Rough figures, taken from calculations and perturbed at random

Q: What does approximate HSE06 hybrid DFT give for Al on Ga's site next to N on O's site in beta-Ga2O3 (C2/m)?
A: The (0/+) defect level above the top of the valence band is 1.29 eV.

Task: estimate the approximate HSE06 hybrid DFT result for the Y-Zr pair (YHf–ZrHf) in polar orthorhombic hafnium oxide (Pca21, orthorhombic).
Answer: (-/0) defect level above the top of the valence band 0.72 eV

Task: estimate the approximate HSE06 hybrid DFT result for the Si-vacancy pair (SiAl–VAl) in alpha-alumina (remark: Si_Al–v_Al(-4) may not be converged; Si_Al–v_Al can rearrange into a lower defect).
Answer: (4-/2-) defect level above the top of the valence band 8.25 eV

Task: estimate the approximate HSE06 hybrid DFT result for the Sn-H pair (Sn(Ge)–H(i)) in germanium.
Answer: (-/+) defect level above the top of the valence band 0.32 eV

Task: estimate the approximate HSE06 hybrid DFT result for C on N's site next to a vacancy of N in wurtzite GaN (P63mc).
Answer: (0/2+) defect level above the top of the valence band 1.23 eV

Task: estimate the approximate HSE06 hybrid DFT result for a lanthanum–oxygen divacancy (VLa–VO) in rhombohedral perovskite lanthanum aluminate.
Answer: (2-/-) defect level above the top of the valence band 4.41 eV

Q: What does approximate HSE06 hybrid DFT give for the Al-Al pair (AlSi–AlSi) in α-quartz silica?
A: The (2-/-) defect level above the top of the valence band is 3.28 eV.

Q: What does approximate HSE06 hybrid DFT give for Be on B's site next to Be on B's site in cubic BAs (F-43m)?
A: The (2-/-) defect level above the top of the valence band is 0.39 eV.

Q: What does approximate HSE06 hybrid DFT give for Si on C's site next to interstitial H in C (Fd-3m) (remark: Si_C–H_i(0) is lower with its parts further apart)?
A: The (0/+) defect level above the top of the valence band is 1.95 eV.

Task: estimate the approximate HSE06 hybrid DFT result for Mg on In's site next to a vacancy of O in bixbyite In2O3 (Ia-3).
Answer: (+/2+) defect level above the top of the valence band 0.21 eV

Task: estimate the approximate HSE06 hybrid DFT result for the Ti-vacancy pair (TiMg–VO) in magnesium oxide.
Answer: (+/2+) defect level above the top of the valence band 3.31 eV

Task: estimate the approximate HSE06 hybrid DFT result for the Mg-N pair (MgTi–NO) in anatase titanium dioxide (I41/amd, tetragonal).
Answer: (0/2+) defect level above the top of the valence band 2.25 eV

Q: What does approximate HSE06 hybrid DFT give for Zr vacancy in ZrSiO4 (I41/amd) (remark: the host may rearrange around v_Zr(0))?
A: The (2-/0) defect level above the top of the valence band is 1.52 eV.

Q: What does approximate HSE06 hybrid DFT give for a N atom occupying an O lattice site (NO) in hexagonal lanthanum oxide (P-3m1, trigonal)?
A: The (-/0) defect level above the top of the valence band is 2.24 eV.

Q: What does approximate HSE06 hybrid DFT give for a Si atom occupying an Al lattice site (SiAl) in aluminum arsenide (remark: at or just beyond a band edge in HSE06)?
A: The (-/+) defect level above the top of the valence band is 2.16 eV.

Q: What does approximate HSE06 hybrid DFT give for the Ca-N pair (CaZr–NO) in monoclinic zirconia (P21/c, monoclinic)?
A: The (2+/3+) defect level above the top of the valence band is 1.8 eV.

Q: What does approximate HSE06 hybrid DFT give for the Sc-Y pair (ScHf–YZr) in HZO (Pc, monoclinic) (an ordered alloy)?
A: The (2-/0) defect level above the top of the valence band is 0.45 eV.

Q: What does approximate HSE06 hybrid DFT give for the S-O pair (S(C)–O(i)) in 4H-silicon carbide (P63mc, hexagonal) (remark: S_C–O_i(+2) is lower with its parts further apart)?
A: The (0/2+) defect level above the top of the valence band is 0.92 eV.